Rough figures, taken from calculations and perturbed at random

α-Al2O3 (R-3c), complex of calcium at an aluminum site and a hafnium atom occupying an aluminum site by approximate HSE06 → charge-conserving binding energy for Ca_Al(-1) + Hf_Al(+1) → Ca_Al–Hf_Al(0) 0.7 eV